Estimates, from a fitted model

Table. ML-estimated band gap [electronvolts].
Bi1.45Sb0.55Se3 is 0.68
cadmium tin nitride (CdSnN2) is 0.89
MnNd4O14Te2 is 2.28
indium oxide (InO2) is 3.11
ErIn3Pb3Se3S6 is 1.46
WS0.36Se1.64 is 1.75
BaSb0.95Ga0.05Se3 is 1.30
K2La2Ti2.99Zr0.01O10 is 3.44
Ge2K2Se6Zn is 2.17
Eu2As2O5 is 2.07
Ba4Ga4GeS0.6Se11.4 is 2.33
MnH8C2S2Cl2N4 is 3.80
europium yttrium oxide (EuYO3) is 3.92
Cd0.5Hg0.5O0.5Se0.5 is 1.20
tetragonal calcium magnesium bismuth fluoride (CaMgBiF) [P4/nmm, tetragonal] is 1.04
rubidium cesium iodide (Rb0.02Cs0.98I3) is 1.74
CuI2 is 1.48
rubidium praseodymium telluride (RbPrTe2) is 2.23
SnSe0.99I0.01 is 0.90
Tm13S17Cl3 is 2.93
CuSbSCl2 is 1.72
RbBiAs2S6 is 1.79
tetragonal lutetium holmium vanadium oxide (Lu0.6Ho0.4VO4) [I4_1/amd, tetragonal] is 3.67
RbDy0.1Er1.9AsS7 is 2.43